monoclinic cadmium metavanadate (space group C2/m, #12), B incorporated on the vanadium sublattice (B$_\text{V}$), under the most favorable growth conditions for the defect; ML-r2SCAN with HSE06 band edges (remark: further charges may be stable); defect formation energy ΔH$_D$,q (q = -1, E$_F$ = E$_V$) 5.07 eV
Y2O2S (space group P-3m1), N on O's site, in the growth that favours it most; ML-r2SCAN with HSE06 band edges (remark: further charges may be stable); defect formation energy ΔH$_D$,q (q = -1, E$_F$ = E$_V$) 2.77 eV